A machine-learned model estimated all of the following values to approximate the stated functional; they are not calculations or measurements. Some random noise has been added.

Within estimated HSE06, the incremental binding energy (separate cluster and interstitial minus the combined complex, all neutral) for a vacancy with four P on neighbouring lattice sites in Ge with an interstitial Fe atom attached comes to about 4.1 eV.
For amorphous Hf0.5Zr0.5O1.45N0.36 on Si(001) with a substitutional C atom at the interface (remark: an idealized interface; a learned potential made the glass), the segregation energy (minimum dopant energy over interface sites minus its energy within the semiconductor) at the estimated r2SCAN level of theory is about -0.86 eV.
[estimated HSE06] The defect-defect binding energy for the defect formed when a vacant Cu site captures one Al atom in an interstitial position in Cu2O (remark: all defects neutral) is 3.6 eV.
We consider the Br_Te substitutional defect adjacent to Na substituting for Cd in zinc-blende CdTe, for which the estimated HSE06 pair dissociation energy (energy needed to split the neutral pair into isolated neutral defects) is 2.1 eV.
What does estimated r2SCAN+rVV10 give for the relaxed work of separation (impurity left on the energetically preferred surface) of Cu(111) on TiSi-ended Mn5Si3-type Ti5Si3(0001) with B at 0.44 monolayer coverage where the two meet (remark: this method has passed no lab check, and failed one on pairs that react)? 3.8 J/m².
Going by estimated r2SCAN, the dopant segregation energy (best interface site relative to the semiconductor interior, negative if the interface is preferred) for WB on Si(001) with one Al atom in place of a host Si atom at the interface (remark: an idealized interface) should be about -1.7 eV.
The estimated r2SCAN+rVV10 result for the relaxed separation work (lower of the values for leaving the impurity on the film or on the substrate) of La(111) on B-ended aluminium diboride-type ZrB2(0001) with F at an areal density of 5.1 nm^-2 between them (remark: this method has passed no lab check, and failed one on pairs that react) is 4.2 J/m².
If estimated HSE06 is used for the O_i defect adjacent to Si at a site normally held by Te in ZnTe (F-43m) (remark: all defects neutral), the resulting pairwise binding energy is about 2.8 eV.
When one In atom in place of a host Si atom located at the Si(001)/NiGe boundary (remark: an idealized interface) is treated with estimated r2SCAN, the minimum segregation energy (interface minus semiconductor interior, at the most favourable site) is about -1.1 eV.
With estimated r2SCAN, the dopant segregation energy (best interface site relative to the semiconductor interior, negative if the interface is preferred) for the RhGe/Ge(001) interface with C occupying one Ge site (remark: an idealized interface) is about -0.25 eV.
